Please note that all values here are machine-learned estimates of the indicated method's results, not actual calculations or measurements. Some random noise has been added.

The predicted impurity-modified work of separation for an interface holding B at a coverage of 1/2 ML between Nb(110) and polar orthorhombic hafnia-type HfO2(210) (remark: this method failed a lab check: a work of adhesion's change between two substrates), using estimated r2SCAN+rVV10, is 1.9 J/m².
In estimated r2SCAN, the work of separation associated with Co2Si-type Ni2Si(100) covered first with 0.91 ML of C and then with Mo(110) (remark: not checked against measurements) is 2.2 J/m2.
This section concerns Re(0001) bonded to wurtzite-type ZnO(10-10) with 6.0 atoms/nm² of Cl in between (remark: not checked against measurements), whose work of separation (relaxed separated slabs minus the joined interface, per unit area, with the impurity on its preferred side) in estimated r2SCAN is 0.3 J/m2.
The estimated r2SCAN+rVV10 data give the work of separation for the interface between TiAl(101) and Ti-ended Ti5Si3(0001) (Mn5Si3 structure) containing 1.3e15 B atoms per square centimetre (remark: this method has passed no lab check, and failed one on pairs that react) as about 4.04 J/m².
The interfacial work of separation (both surfaces relaxed, impurity retained by the one that binds it more strongly) that estimated r2SCAN assigns to an interface holding O at a coverage of 1/4 ML between Pt(001) and PtCoO2(11-20) (delafossite structure) (remark: not checked against measurements) is 1.8 J/m².
Turning to C-ended tungsten carbide-type WC(0001) coated with Pd(111), with B impurities at 8.0e14 cm⁻² at the boundary (remark: not checked against measurements), the estimated r2SCAN relaxed separation work amounts to about 2.0 J/m2.
The table lists the estimated r2SCAN work of separation (relaxed separated slabs minus the joined interface, per unit area, with the impurity on its preferred side) for the Nb(110)/ilmenite-type MgTiO3(10-14) junction incorporating Mn impurities at 1.3e15 cm⁻² (remark: not checked against measurements) as 1.7 J/m².
Estimated r2SCAN+rVV10 interfacial work of separation for the interface between CoAl(110) and Mo-ended Mo3Si(001) (A15 structure) containing an amount of H equivalent to 0.25 ML (remark: this method has passed no lab check, and failed one on pairs that react): about 3.18 J/m2.
Here the relaxed film-substrate work of separation for Ta(110) on Nb2O5(111) (B-type pentoxide structure) with Zr at 3.0 atoms per nm² where the two meet (remark: this method failed a lab check: a work of adhesion's change between two substrates) is given by estimated r2SCAN+rVV10 as 2.5 J/m².
The estimated r2SCAN result for the relaxed adhesion energy (work per area to split the interface, minimized over which surface keeps the impurity) of Re-ended ReB2(0001) (rhenium diboride structure) coated with Pt(001), with 6.9 S atoms per square nanometre at the boundary (remark: not checked against measurements) is 0.9 J/m2.
We consider the Ta(110)/tetragonal zirconia-type ZrO2(101) interface with Zr at 0.22 monolayer coverage (remark: this method failed a lab check: a work of adhesion's change between two substrates), for which the estimated r2SCAN+rVV10 relaxed separation energy per unit area is about 1.28 J/m².
If you need the work of separation after relaxation for Bi(0001) on MnP-type NiGe(011) with S at a coverage of 1.50 ML between them (remark: this method has passed no lab check, and failed one on pairs that react), estimated r2SCAN+rVV10 gives about 0.7 J/m².
For the Sn(100)/tugarinovite-type MoO2(010) interface after the addition of 1 ML of B (remark: not checked against measurements), the work of separation (relaxed, with the impurity staying on whichever surface gives the lower energy) at the estimated r2SCAN level of theory is 0.1 J/m².
Here the work of separation (relaxed, with the impurity staying on whichever surface gives the lower energy) for W(110) bonded to rock salt-type TaN(110) with 13.5 atoms of Mn per square nanometre in between (remark: not checked against measurements) is given by estimated r2SCAN as 4.8 J/m2.
Density functional theory with estimated r2SCAN puts the relaxed work of adhesion for an interface holding H at a coverage of 0.92 ML between Ir(001) and Nb2C(01-11) (anti-CdI2 structure) (remark: not checked against measurements) at about 2.9 J/m².
The estimated r2SCAN+rVV10 value of the relaxed separation work for Cu(111) deposited over Cl at a coverage of 0.60 ML on SnO2(101) (rutile structure) (remark: this method failed a lab check: a work of adhesion's change between two substrates) is 0.7 J/m².
For the Al(111)/AlN(10-10) (wurtzite structure) stack with 8.1 atoms of N per square nanometre between the layers (remark: this method failed its lab check), estimated r2SCAN+rVV10 gives the separation energy per unit area (after relaxation, impurity kept on the side that minimizes the energy) as 2.7 J/m².
